Surrogate-model predictions

At the ML-estimated r2SCAN+rVV10 level, SmRh(100) on a LaSF(101) substrate (remark: this method failed a lab check: work of separation) shows a work of separation of 1.9 J/m². At the ML-estimated r2SCAN+rVV10 level, the interface between K(110) and ScN(001) (remark: this method failed its lab check) shows a work of separation of 0.4 J/m². According to ML-estimated r2SCAN+rVV10, DyH2(110) on a TiO2(110) [P42/mnm] substrate (remark: this method failed a lab check: work of separation) has a work of separation of 1.9 J/m². According to ML-estimated r2SCAN+rVV10, Fm-3m Ag(100) on R-3m SmSI(0001) (remark: this method failed a lab check: work of separation) has a work of separation of 0.4 J/m². At the ML-estimated r2SCAN+rVV10 level, Ti2O(01-11) on a SrCu2O2(100) substrate (remark: this method failed a lab check: work of separation) shows a work of separation of 1.9 J/m². According to ML-estimated r2SCAN+rVV10, Pt(110) on a RuAl(111) substrate has a work of separation of 5.1 J/m². At the ML-estimated r2SCAN+rVV10 level, hexagonal La(0001) on a Tm2O2S(0001) substrate (remark: this method failed a lab check: work of separation) shows a work of separation of 2.1 J/m². At the ML-estimated r2SCAN+rVV10 level, Ti3Al(0001) on a RbAgO(101) substrate (remark: this method failed a lab check: work of separation) shows a work of separation of 0.8 J/m². At the ML-estimated r2SCAN+rVV10 level, FeRh(100) on a ZnAl2O4(100) substrate (remark: this method failed a lab check: work of separation) shows a work of separation of 3.1 J/m². At the ML-estimated r2SCAN+rVV10 level, MoC(10-10) on an AlP(110) substrate (remark: this method failed a lab check: work of separation) shows a work of separation of 2.2 J/m². According to ML-estimated r2SCAN+rVV10, the interface between Cu3Au(111) and OsO2(101) (remark: this method has passed no lab check, and failed one on pairs that react) has a work of separation of 1.9 J/m². At the ML-estimated r2SCAN+rVV10 level, Mg2Sn(111) on a CaCd2As2(10-11) substrate shows a work of separation of 0.8 J/m².